Estimated by a model fitted to DFT

MgO (Fm-3m), Lu on Mg's site next to P on O's site
functional: ML-estimated HSE06
remark: shallow levels aren't counted
trap depth Ec − Et (6+/4+): 6.38 eV

Si₂N₂O (disilicon dinitride oxide) (Cmc2₁), N–Te defect pair (N_O–Te_O)
functional: surrogate HSE06
remark: shallow levels aren't counted
trap depth Ec − Et (0/−): 4.24 eV

anatase titanium(IV) oxide (I4₁/amd), Zn–F defect pair (Zn_Ti–Fᵢ)
functional: ML-estimated HSE06
remark: shallow levels aren't counted
trap depth Ec − Et (+/0): 2.89 eV

beta-gallium sesquioxide (C2/m), F–Ta defect pair (F_O–Ta_Ga)
functional: surrogate HSE06
remark: shallow levels aren't counted
trap depth Ec − Et (3+/2+): 1.32 eV